ML-DFT (r2SCAN) gives Cd in Co at 500 K a free energy of grain boundary segregation of -0.68 eV.

ML-DFT (r2SCAN) gives a solid solution of molybdenum in titanium at a temperature of 900 K a free energy of grain boundary segregation of -0.41 eV.

ML-DFT (r2SCAN) predicts that B in Rh at 600 K has a free energy of grain boundary segregation of -1.18 eV.

ML-DFT (r2SCAN) gives a solid solution of tin in aluminum at a temperature of 850 K a free energy of grain boundary segregation of -0.65 eV.

ML-DFT (r2SCAN) predicts that a solid solution of zirconium in tantalum at a temperature of 550 K has a free energy of grain boundary segregation of -0.54 eV.

ML-DFT (r2SCAN) predicts that a solid solution of yttrium in nickel at a temperature of 900 K has a free energy of grain boundary segregation of -1.66 eV.

ML-DFT (r2SCAN) gives a solid solution of lithium in molybdenum at a temperature of 850 K a free energy of grain boundary segregation of -0.56 eV.

ML-DFT (r2SCAN) gives a solid solution of antimony in ruthenium at a temperature of 700 K a free energy of grain boundary segregation of -0.77 eV.

ML-DFT (r2SCAN) gives Mn in an hcp Co matrix (T = 650 K) a free energy of grain boundary segregation of -0.22 eV.

ML-DFT (r2SCAN) predicts that a solid solution of gallium in silver at a temperature of 700 K has a free energy of grain boundary segregation of -0.19 eV.

ML-DFT (r2SCAN) gives Re in Al at 850 K a free energy of grain boundary segregation of -0.29 eV.

ML-DFT (r2SCAN) predicts that Mo in Ru at 550 K has a free energy of grain boundary segregation of -0.16 eV.